Properties predicted by machine learning:

an ML model of a dielectric-dependent hybrid + spin-orbit coupling run on K0.5Na0.5SbO3/KNbO3 on Ba0.5Pb0.5TiO3(001) (remark: this method failed a lab check) finished: conduction band offset ΔEc (positive if lower in K0.5Na0.5SbO3) = 1.3 eV